Sr<sub>4</sub>PtAlO<sub>3</sub>N (P4/nmm)
functional: ML-DFT-LDA
shear modulus: 64 GPa